Please note that all values here are machine-learned estimates of the indicated method's results, not actual calculations or measurements. Some random noise has been added.

The surrogate HSE06 functional places the defect-pair binding energy for the Fe_i defect and the Ta_i defect on neighbouring sites in bixbyite Y2O3 (remark: all defects neutral) at 2.14 eV.
Evaluating the complex binding energy (sum of the two neutral formation energies minus that of the neutral pair) for Ga2O3 with one Si atom in place of a host O atom sitting right next to the Al-on-Ga substitution with surrogate HSE06 gives -0.3 eV.
As for the nearest-neighbour pair of Zn substituting for W and an added Ru atom on top of the layer in monolayer WS2, the association energy (energy released on pairing, with all species neutral) with surrogate HSE06 comes out at about 4.07 eV.
Surrogate HSE06 puts the neutral binding energy (referenced to the two isolated neutral defects, positive if pairing is favoured) for an extra Mo atom between lattice sites immediately neighbouring Ag occupying one Al site in AlAs (F-43m) at 2.3 eV.
Estimated pair binding strength (energy by which the neutral pair lies below its separate neutral constituents) for litharge-type SnO with the Si_O substitutional defect sitting right next to vanadium at an interstitial site (surrogate HSE06): 0.5 eV.
Result for a pair of adjacent defects in TiO2 (P42/mnm) comprising substitutional Sb on the Ti site and the Al_i defect, surrogate HSE06 level, neutral-state binding energy: -0.5 eV.
This section concerns the Bi-on-O substitution and the C_Cu substitutional defect on neighbouring sites in Cu2O, whose neutral-pair binding energy in surrogate HSE06 is about 0.5 eV.
We report the surrogate HSE06 neutral-pair binding energy for the Cu adatom as a nearest neighbour of the Hf_Mo substitutional defect in monolayer MoSe2 as 2.14 eV.
The surrogate HSE06 pairing energy (isolated neutral defects minus neutral pair, positive if bound) for the nearest-neighbour pair of an extra Co atom between lattice sites and C at a site normally held by In in InP (F-43m) is 2.51 eV.
The predicted neutral-pair binding energy (positive when the pair is more stable than its separate neutral parts) for the first-neighbour pair formed by a single Co interstitial and one Au atom in an interstitial position in AlAs (F-43m), using surrogate HSE06, is 1.1 eV.
If surrogate HSE06 is used for a complex of P substituting for O and the Nb_i defect at nearest-neighbour separation in GeO2 (P3121), the resulting binding energy (cost of moving the two defects far apart, all species neutral) is 3.0 eV.
Estimated defect-pair binding energy for the Te_O substitutional defect and the Mg-on-Y substitution on neighbouring sites in Y2O3 (Ia-3) (remark: all defects neutral) (surrogate HSE06): 1.5 eV.
With exchange and correlation described by surrogate HSE06, the complex binding energy (sum of the two neutral formation energies minus that of the neutral pair) for the nearest-neighbour pair of a single P atom replacing N and interstitial Co in Si2N2O is 2.1 eV.
Modelling the first-neighbour pair formed by the Hf_In substitutional defect and a single Y atom replacing In in bixbyite In2O3 with surrogate HSE06, one finds that the binding energy (drop in energy from two distant neutral defects to one neutral pair) is 0.44 eV.
For the binding energy (separated minus paired, all defects neutral) of Te occupying one Se site next to O occupying one Se site in ZnSe, surrogate HSE06 yields 0.5 eV.
The predicted binding energy for a pair of adjacent defects in monolayer MoSe2 comprising a single Ti adatom and a single As atom replacing Mo (remark: all defects neutral), using surrogate HSE06, is 4.2 eV.
What does surrogate HSE06 give for the binding energy (drop in energy from two distant neutral defects to one neutral pair) of substitutional Cr on the Ge site next to the S_O substitutional defect in rutile GeO2? 1.07 eV.
